Machine-learning estimates, not calculations

1. LaYO3 (100) deposited on Ca3WO6 (001): estimated r²SCAN+rVV10 W_sep 1.44 J m-2
2. ScB12 (110) deposited on WB2 (0001): estimated r²SCAN+rVV10 W_sep 6.09 J m-2
3. LuRh2 (111) deposited on Ag (111): estimated r²SCAN+rVV10 W_sep 2.73 J m-2
4. Ta2N (11-2-1) deposited on La2O2S (0001): estimated r²SCAN+rVV10 (remark: this method failed a lab check: work of separation) W_sep 1.55 J m-2
5. Nb5Se4 (110) deposited on ZrRu (110): estimated r²SCAN+rVV10 W_sep 2.28 J m-2
6. SrHg (111) deposited on La4Ti3O12 (01-12): estimated r²SCAN+rVV10 (remark: this method failed a lab check: work of separation) W_sep 1.61 J m-2
7. MnS (100) deposited on SnO2 (100): estimated r²SCAN+rVV10 W_sep 0.7 J m-2
8. SrSn (010) deposited on monoclinic MoO2 (100): estimated r²SCAN+rVV10 W_sep 1.35 J m-2
9. P4/nmm HfSiS(001) on P4/nmm LiOH(001): estimated r²SCAN+rVV10 (remark: this method failed a lab check: work of separation) W_sep 0.25 J m-2
10. Pm-3m TlCl(100) on C2/c BiO2(100): estimated r²SCAN+rVV10 W_sep 0.8 J m-2
11. Fm-3m Pt(100) on Pm-3m ScAl3(111): estimated r²SCAN+rVV10 W_sep 5.21 J m-2
12. MoSi2 (001) deposited on InAs (110): estimated r²SCAN+rVV10 (remark: this method failed a lab check: work of separation) W_sep 1.34 J m-2